# A fitted model's guesses for materials that may not exist

With ML-r²SCAN, we obtain for a-SnPO<sub>x</sub> (Sn:P = 92:8) (remark: a learned potential made the glass) a static dielectric constant of 13.9. With ML-r²SCAN, we obtain for a-Bi–Ti–Se (35 at.% Bi, 6 at.% Ti and 59 at.% Se) (remark: a learned potential made the glass) a static dielectric constant of 28.5.